Machine-learning estimates for real and hypothetical materials (not calculations):

With ML-r²SCAN, we obtain for strontium bismuth oxide (Sr3BiO) [Pm-3m] an electron-phonon resistivity at 300 K of 40 micro-ohm cm.
Calculations on intermetallic Y5Co4 [I4/mmm] with ML-GGA-PBEsol yield an electron-phonon resistivity at 300 K of 75 micro-ohm cm.
With ML-r²SCAN, we obtain for hafnium palladium phosphide (Hf2PdP3) [P-3m1] an electron-phonon resistivity at 300 K of 57 micro-ohm cm.
Calculations on Sr2Pt7In12 [P-6] with ML-GGA-PBEsol yield an electron-phonon resistivity at 300 K of 30 micro-ohm cm.
With ML-r²SCAN, we obtain for intermetallic FePt5 [Cmmm] an electron-phonon resistivity at 300 K of 12 micro-ohm cm.
With ML-r²SCAN, we obtain for intermetallic ZrCrAg [P-6m2] an electron-phonon resistivity at 300 K of 48 micro-ohm cm.
With ML-GGA-PBEsol, we obtain for intermetallic Sc3Pt4 [R-3] an electron-phonon resistivity at 300 K of 41 micro-ohm cm.
With ML-GGA-PBEsol, we obtain for intermetallic Ru4Pd5 [I4/mmm] an electron-phonon resistivity at 300 K of 18 micro-ohm cm.
Calculations on Tl2Sn3S6 [C2/m] with ML-GGA-PBEsol yield an electron-phonon resistivity at 300 K of 82 micro-ohm cm.
Calculations on intermetallic SrMgZn17 [R3m] with ML-r²SCAN yield an electron-phonon resistivity at 300 K of 18 micro-ohm cm.
With ML-r²SCAN, we obtain for intermetallic Mg8Pt2In [C2/m] an electron-phonon resistivity at 300 K of 13 micro-ohm cm.
With ML-GGA-PBEsol, we obtain for intermetallic TiMoHf2 [P42] an electron-phonon resistivity at 300 K of 83 micro-ohm cm.